- film of sodium fluoride (100) on CuPN2(101): ML-r2SCAN+rVV10 interface dipole -1.25 eV
- Zr2Ta3Mo in R-3m: ML-r2SCAN cohesive energy with spin-orbit coupling 6.60 eV/atom
- Zr2PtSi in P21/m: ML-r2SCAN reflectance (633 nm) 50.3 %
- AgCrTeCl2 in P4/mmm: ML-r2SCAN log moment slope with log volume 0.29
- GaCuTe2Au2S2 in I-43m: ML-r2SCAN bulk over shear modulus 5.72
- YTeF in P-6m2: ML-r2SCAN electron mass (in the ab plane) 0.38 m_e
- La2PdCu2 in C2/m: ML-r2SCAN interband ε2 (5 eV) 5.75
- La3CuGeSe7 in P63, Al_{Ge} center: ML-r2SCAN+rVV10 with HSE06 band edges (remark: further charges may be stable) transition level below conduction band (0/-1) 2.07 eV
- AlBa2Sb4 in Cmmm: ML-r2SCAN Young's modulus 41.9 GPa
- LiNiGa2O4 in Pm: ML-r2SCAN+U Young's modulus 176 GPa
- Fe3Se2 in I4/mmm: ML-r2SCAN+rVV10 reflectance (450 nm) 41.9 %
- C15H11Br2MnN3 in C2/c: ML-r2SCAN+rVV10 vibrational free energy (200 K) 187.9 meV/atom